{"compound": "amorphous Sn55La18Sb18Ga9 oxide", "method": "ML-r²SCAN with HSE06's shift", "remark": "a learned potential made the glass; this method failed a lab check", "estimated Tauc gap [eV]": 2.96}
{"compound": "Ba3LaAlO6", "space_group": "R-3c", "method": "ML-r²SCAN", "static dielectric constant": 20.6}